formula & symmetry & system & method & remark & result \\
\hline
S2GaPN4 & Pmn2_1 & - & ML-DFT (r2SCAN) & without LO-TO splitting & highest-frequency Γ mode without LO–TO splitting 1205 cm⁻¹ \\
Fe2In2V2TmHo & I-4m2 & (0 0 1) face & ML-DFT (r2SCAN) & - & γ_surf 1.21 J/m^2 \\
K2Sb4S7 & C2/c & - & ML-HSE06 with spin-orbit coupling & - & predicted band gap 2.12 eV \\
CaBaH4O2 & P-31m & H antisite on the Ba site, in the growth that favours it most & ML-r²SCAN with HSE06 band edges & further charges may be stable & defect formation enthalpy with the Fermi energy at midgap 1.99 eV \\
a-ZrO2 with an InTa metal gate, with 2 O/nm² at the interface & - & - & ML-DFT (r2SCAN) & a learned potential made the glass; this method failed a lab check & effective work function 4.06 eV \\
In2As3P3 & R3m & (01-18) face & ML-r²SCAN+rVV10 & - & γ_surf 0.61 J/m^2 \\
N0.48Si0.27H0.25 glass (2.864 g/cm3) & - & - & ML-r²SCAN+rVV10 & a learned potential made the glass & Young's modulus 236 GPa \\
holmium/α-Ga2O3(0001) interface & - & - & ML-r²SCAN with HSE06 band edges & this method failed a lab check; 4f levels left out & n-type SBH -0.01 eV \\
BaTi0.75Zr0.25O3/strontium zirconate heterojunction, pseudomorphic on Ba0.5Sr0.5Hf0.25Sn0.75O3(001) & - & - & an ML model of a dielectric-dependent hybrid+SOC & this method failed a lab check & CBM of SrZrO3 relative to BaZr0.25Ti0.75O3 1.95 eV \\
film of hexagonal tungsten diselenide (0001) on perovskite SrBiO3(011) & - & - & ML-r²SCAN+rVV10 & this method failed a lab check & ideal work of separation (W_sep) 0.31 J/m^2 \\
CaZrSi2O7 & C2 & N on O's site & ML-r²SCAN with HSE06 band edges & further charges may be stable & ε(-1/0) − Ev 2.51 eV \\
Te0.7Ge0.2Sb0.1 glass & - & - & ML-r²SCAN+rVV10 & a learned potential made the glass & formation energy 0.06 eV/atom \\
Ta2MgBa3O9 & P-3m1 & - & ML-r²SCANh & - & high-frequency dielectric constant ε∞ 4.08 \\
SrTiN2 & P4/nmm & Zn on Sr's site & ML-r²SCAN with HSE06 band edges & further charges may be stable & ε(-1/0) − Ev 2.06 eV \\
monolayer antimonene on ZrN(100) & - & - & ML-r²SCAN+rVV10 & - & work per unit area to rigidly separate the interface 1.41 J/m^2 \\
Si0.65Ti0.23B0.12O1.94 glass & - & - & ML-r²SCAN+rVV10 & a learned potential made the glass & formation energy -2.98 eV/atom \\